compound; space group; case; theory; result
Mg3GaO3N; P3m1, trigonal; temperature: 300; ML-r2SCAN; isotope-pure κph at T = 300 K, averaged over directions (BTE, r2SCAN) 58 W m⁻¹ K⁻¹
Sr2MnO3; C2/c, monoclinic; temperature: 300 K; ML-r²SCAN+U; lattice contribution to thermal conductivity in the isotopically pure limit 2.1 W m⁻¹ K⁻¹